Machine-learning estimates, not calculations

At the ML-estimated r2SCAN level, the Sn_C-V_C pair with charge 0 in SiC (4H) shows an activation energy for migration of 5.91 eV.